These calculated values have been blurred a little, so none is exact

Compound  System  Theory  Remark  Binding energy (positive if they attract) (Al_Hf(-1) + Ti_Hf(-2) + 5 e⁻ → Al_Hf–Ti_Hf(-8)) [eV]
ferroelectric orthorhombic hafnium dioxide  titanium–aluminum complex (Ti$_{\mathrm{Hf}}$–Al$_{\mathrm{Hf}}$)  approximate HSE06  Al_Hf–Ti_Hf(-8) may not be converged; some electrons of Al_Hf–Ti_Hf(-8) may be the host's own  0.29